Estimated by a model fitted to DFT

crystal; method; remark; work of separation per unit area [J/m2]
Pnma NiGe(101) on F-43m ScNiBi(110); ML-r2SCAN+rVV10; this method failed a lab check: work of separation; 2.34